Neural-network predictions for real and hypothetical materials (not calculations).

ML-r2SCAN+rVV10 run on lanthanum nickel selenide LaNiSe2 [I-4m2] finished: magnetic moment = 0.001 μ_B/atom
ML-r2SCAN run on Hf4Y2CFe [P-3m1] finished: reflectance at the local minimum of the reflection spectrum = 42.7 %
ML-r2SCAN run on barium lead oxide BaPb3O4 [P-62c] finished: piezoelectric voltage constant g_33 maximized over crystal orientation = 44 mV m/N
ML-r2SCAN+U run on CaTaVSb2O9 [Pnma] finished: vibrational free energy at 1000 K = -232 meV atom⁻¹
ML-r2SCAN run on Mg2Si3GeAs3P3 [P21] finished: elastic stiffness C66 = 40.3 GPa
ML-r2SCAN+rVV10 shifted to the HSE06 gap run on Ca4ScAsS4 [I4/mmm] finished: static refractive index n(0) = 2.55
ML-r2SCAN run on RaSrCu2Se2F2 [P-1] finished: optical refractive index = 2.33
ML-r2SCAN run on intermetallic Ni5Yb6 [Immm] finished: volume-normalised absorption cross-section of a small spherical particle in water over 700–1350 nm = 5.50 μm²/μm³
ML-r2SCAN run on SrCd(SeO3)2 [C2/c], evaluated at temperature T = 300 K finished: cutoff frequency for 90% of the phonon heat transport = 137 cm⁻¹
ML-r2SCAN+rVV10 shifted to the HSE06 gap run on BaYAgSe2Te [Cmcm] finished: α_dir(589 nm) = 0.2 per μm
ML-r2SCAN run on zirconium aluminum silicide Zr3AlSi5 [Cmcm] finished: elastic stiffness C66 = 120.2 GPa
ML-r2SCAN run on Ti3Mg [I4/mmm] finished: interband ε_2 at 5 eV = 5.06
ML-r2SCAN run on Sr3Al3SbSi2O14 [P321] finished: vibrational free energy at 1000 K = -177 meV atom⁻¹
ML-r2SCAN run on ullmannite-type BiIrS finished: vibrational free energy at 600 K = -145 meV atom⁻¹
ML-r2SCAN+rVV10 run on Ba3Sb2P [P-62m] finished: predicted dE_g^dir/d ln V = -0.22 eV
ML-r2SCAN+rVV10 with HSE06 band edges run on Te [P3121], substitutional Sn dopant (SnTe), under the most favorable growth conditions for the defect (remark: further charges may be stable) finished: formation energy E_f of the defect with charge +1 for a Fermi level at the top of the valence band = 1.12 eV